Machine-learning estimates, not calculations

{"formula": "Fd-3m LaRh2(100) on Pm-3n Nb3Au(111)", "xc": "ML-predicted r2SCAN+rVV10", "separation work [J m⁻²]": 3.99}
{"formula": "Mo(110)–SrF2(110) interface", "xc": "ML-predicted r2SCAN+rVV10", "remark": "this method failed a lab check: a work of adhesion's change between two substrates", "ideal work of separation (W_sep) [J m⁻²]": 0.47}